{"compound": "orthorhombic Rb2AgVTe4", "space_group": "Fddd, no. 70", "method": "ML-DFT (r2SCAN)", "B_0 [GPa]": 14.0}
{"compound": "LiYMgN2", "space_group": "P3m1", "method": "ML-r2SCAN+D4", "B_0 [GPa]": 129}
{"compound": "rutile-type iridium oxide (101)/cubic germanium telluride (111)", "method": "ML-r2SCAN+rVV10 with HSE06 band edges", "remark": "this method failed a lab check", "n-type SBH [eV]": 0.34}
{"compound": "triclinic SrZnCo(PO4)2", "space_group": "P-1, no. 2", "method": "ML-hybrid DFT (HSE06)", "predicted VBM–CBM gap [eV]": 4.82}
{"compound": "rhombohedral AgScO2(0001) on top of cubic barium sulfide (100)", "method": "ML-r2SCAN+rVV10 with HSE06 band edges", "valence-band edge of AgScO2 above that of BaS [eV]": 0.48}
{"compound": "GeSn (Sn fraction 0.0625)/Si0.0625Ge0.90625Sn0.03125 on Si(001)", "method": "ML-HSE06 + spin-orbit coupling", "remark": "this method failed a lab check", "conduction-band edge of Si0.0625Ge0.90625Sn0.03125 above that of Ge0.9375Sn0.0625 [eV]": 0.00}
{"compound": "CsK2SbCl6", "space_group": "R3", "method": "ML-r2SCAN+rVV10", "predicted VBM–CBM gap [eV]": 3.98}
{"compound": "TlMgVBr6", "space_group": "C2", "method": "ML-r2SCAN+U+rVV10", "CBM effective mass [m0]": 5.8}
{"compound": "stack of two MnSe monolayers", "method": "ML-r2SCAN+rVV10", "remark": "this method failed a lab check", "work of adhesion [J/m^2]": 0.350}
{"compound": "orthorhombic Nb2PS10", "space_group": "P2_12_12, no. 18", "system": "F substitutional on S", "method": "ML-r2SCAN+rVV10 with HSE06 band edges", "remark": "further charges may be stable", "(+/0) CTL above the VBM [eV]": 0.51}
{"compound": "cubic Eu3Te3Ir5S3O15", "space_group": "I-43m, no. 217", "method": "ML-DFT (r2SCAN)", "hole effective mass m_p* [m0]": 21.5}
{"compound": "1L-MoSi2N4 in contact with silver(110)", "method": "ML-r2SCAN+rVV10", "unrelaxed W_sep [J/m^2]": 0.43}